Estimated by a model fitted to DFT

We ran estimated r2SCAN+rVV10 on a film of monoclinic BiS2(110) on cubic CdTe(110) and found that its work of separation per unit area is 0.49 J/m^2.